## I in Ni at 600 K
ML-r2SCAN results
free energy of segregation to grain boundaries: -1.33 eV

## C in the Ir matrix (T = 650 K)
ML-r2SCAN results
free energy of segregation to grain boundaries: -1.20 eV

## B in the Ti matrix (T = 450 K)
ML-r2SCAN results
free energy of segregation to grain boundaries: -0.44 eV

## B in the Al matrix (T = 800 K)
ML-r2SCAN results
free energy of segregation to grain boundaries: -0.77 eV

## Zr in Al at 700 K
ML-r2SCAN results
free energy of segregation to grain boundaries: -0.43 eV

## Te in the Cu matrix (T = 500 K)
ML-r2SCAN results
free energy of segregation to grain boundaries: -0.96 eV

## H in the Ti matrix (T = 800 K)
ML-r2SCAN results
free energy of segregation to grain boundaries: 0.01 eV

## Se in the Ag matrix (T = 700 K)
ML-r2SCAN results
free energy of segregation to grain boundaries: -0.31 eV

## Sr in the Ni matrix (T = 500 K)
ML-r2SCAN results
free energy of segregation to grain boundaries: -2.21 eV

## vanadium in hexagonal close-packed cobalt at 500 K
ML-r2SCAN results
free energy of segregation to grain boundaries: -0.17 eV

## Al in Rh at 750 K
ML-r2SCAN results
free energy of segregation to grain boundaries: -0.17 eV

## Tl in the W matrix (T = 450 K)
ML-r2SCAN results
free energy of segregation to grain boundaries: -1.90 eV

## B in the Ta matrix (T = 700 K)
ML-r2SCAN results
free energy of segregation to grain boundaries: -2.59 eV

## Sn in the Rh matrix (T = 700 K)
ML-r2SCAN results
free energy of segregation to grain boundaries: -0.53 eV

## Tc in Ag at 500 K
ML-r2SCAN results
free energy of segregation to grain boundaries: -0.04 eV

## In in the Ti matrix (T = 650 K)
ML-r2SCAN results
free energy of segregation to grain boundaries: -0.23 eV